Ti₃C₂Cl₂/monolayer SnO | ML-r²SCAN+rVV10 | energy per unit area to separate the interface into unrelaxed slabs 0.19 J m⁻²
a-Mg₆₀Ca₃₃Pd₇ | ML-r2SCAN (remark: a learned potential made the glass) | E_form -0.06 eV per atom
rhombohedral KHf₄Zr₂N₇ in #166 | ML-r2SCAN | compression modulus 194 GPa
rhombohedral bismuth (Bi) in #166, N in dilute solid solution | ML-r²SCAN+rVV10 | solution enthalpy referenced to the pure solute element 2.79 eV
cubic Zr₃Ca₂O in #213 | ML-r2SCAN | ωp 1.64 eV
Fm-3m Fe3Si(111) on Fm-3m CeO2(111) | ML-r²SCAN+rVV10 with HSE06 band edges (remark: this method failed a lab check) | electron Schottky barrier 0.79 eV
rhombohedral Ni₂CoTeO₆ in #146, at a temperature of 300 K | ML-r²SCAN+U | monoisotopic lattice thermal conductivity 11.6 W/(m K)
film of Be₃Sb on amorphous SiO₂ | ML-r2SCAN (remark: a learned potential made the glass) | work per unit area to separate the interface without relaxation 0.84 J m⁻²
VPt3 on CdS(000-1) | ML-r2SCAN | γ_int 1.00 J m⁻²
CoAl(110) deposited on B-terminated TiB₂(0001) | ML-r²SCAN+rVV10 (remark: this method failed a lab check) | separation work 4.61 J m⁻²
rhombohedral Gd₃Zr₄Zn₄Fe₂Re₃ in #146 | ML-r2SCAN | shear modulus 43.5 GPa
orthorhombic Ca₈Si₁₁ in #44, vacancy-mediated Si self-diffusion, path: the easiest | ML-r²SCAN on a learned potential's paths | diffusion barrier 1.18 eV
tetragonal Ca₃YZn₈B₄Pd₈ in #129 | ML-r2SCAN | shear modulus 38.7 GPa
tetragonal ZrO₂(001)/BaAs₂O₆(10-12) (P-31m) interface | ML-r²SCAN+rVV10 (remark: this method failed a lab check) | ideal work of separation (W_sep) 1.24 J m⁻²
melt-quenched amorphous Si₀.₉₄Zr₀.₀₆O₁.₂₂N₀.₅₂ | ML-r²SCAN+rVV10 (remark: a learned potential made the glass) | density ρ 2.69 g/cm^3
orthorhombic Mo₅Mn in #65, neutral Mo vacancy defect (VMo), Mo-rich growth conditions | ML-r2SCAN | E_f 2.58 eV
triclinic Ce₂BiBRu₂O₁₀ in #2 | ML-r2SCAN (remark: without LO-TO splitting) | top zone-centre optical mode 968 cm-1
tetragonal SrYZn₂ in #123 | ML-PBEsol | compression modulus 45.3 GPa
HgRh2Se4 in Fd-3m, F on Se's site | ML-HSE06 (remark: further charges may be stable) | transition level ε(0/+) measured from the VBM 0.90 eV
cubic ordered In₀.₂₅Al₀.₇₅As in #215, Al_In + In_Al antisite pair, charge: 0 | ML-r²SCAN+rVV10 | energy cost of swapping two nearby atoms -0.09 eV
Fe3AlIr2O9 in P63/mcm, O migration by the vacancy mechanism, charge: -2, path: the easiest | ML-HSE06 on a learned potential's paths | diffusion barrier 1.34 eV
film of crystalline W₃ZrN₄ on amorphous HfO₂, with 4.5 O/nm² at the interface | ML-r2SCAN (remark: a learned potential made the glass; this method failed a lab check) | effective metal work function 4.57 eV
amorphous SiO₂/HfO₂ interface modified by an oxide layer of 75 at.% Sr and 25 at.% Li on a cation basis | ML-r2SCAN (remark: a learned potential made the glass; this method failed a lab check; the HfO2 is largely crystalline) | ΔVth -1.135 V
triclinic RbLuInF₆ in #1 | ML-r2SCAN | ε∞ (r2SCAN) 2.38